Machine-learning estimates, not calculations

| Compound | Space group | Case | Theory | Remark | Result |
|---|---|---|---|---|---|
| polar orthorhombic HfO2 | Pca21 | nearest-neighbor pair of W on the Hf site and a W atom occupying a Hf site | ML-predicted HSE06 | shallow levels aren't counted | distance of the -2/-4 level below the conduction band 0.9 eV |
| 3C-SiC | - | single Se atom replacing Si next to a vacancy on the C sublattice | estimated HSE06 | shallow levels aren't counted | E(+1/0) − E_VBM 1.74 eV |